Estimates, from a fitted model

Each compound, then its ML-estimated band gap [electron volts]
AgDyTe2, 1.17
Cd2Zn3Al6Ba4Se18, 3.03
Zn2CaO3, 3.91
Al4GeC4, 2.25
Cu3Te2Au, 0.61
AlI3O9, 4.26
V0.86Fe0.14O2, 1.24
AgGa0.8Al0.2Se2, 1.94
Nb2Y3B5O17, 4.19
hexagonal DyCd3Se4I (P6_3mc, hexagonal), 2.13
Sn0.98Sb0.02S, 1.11
Zn5.74GaSn0.26O8, 3.09
ZnGa4Se7, 2.46
EuBi2S4, 1.01
Ba0.24Cd0.76Te, 1.72
GaYCa2S5, 3.18
TbCdS2Cl, 2.66
orthorhombic SnSmCsO4 (P2_12_12_1, orthorhombic), 4.10
Ta3VNb6O25, 3.22
K0.1Rb0.9SiB3O7, 7.19
AlNbBa2O6, 3.85
Fe4SiOsCl2O7, 1.99
B2Se3, 2.29
Zn0.99Cd0.01S, 3.63
Cd0.82Co0.18S, 2.23
orthorhombic Fe2LaEuO6 (Pnma, orthorhombic), 1.82
Al0.1Ga0.9P, 2.28
Cs4FeBr6, 3.17
Cs3Sb0.32Bi1.68Cl9, 2.98
Sr0.94Ba0.06BiClO2, 3.54
Mo4Cs2Se3O18, 3.08
Al4K9AsP6, 1.64